Estimates for ideal, clean interfaces

At the ML-r2SCAN+rVV10 level, Pmn21 TaIrTe4(001) on P6/mmm LaGa2(10-11) shows a work of separation of 0.78 J m⁻².
At the ML-r2SCAN+rVV10 level, P63/mmc Ti(10-10) on Cmcm LaRh(001) shows a work of separation of 3.16 J m⁻².
At the ML-r2SCAN+rVV10 level, tetragonal ZrH₂ (101) on fcc Au (100) shows a work of separation of 2.7 J m⁻².
According to ML-r2SCAN+rVV10, the Tl (0001)/corundum-structured In₂O₃ (011̄2) interface (remark: this method failed a lab check: a work of adhesion's change between two substrates) has a work of separation of 0.92 J m⁻².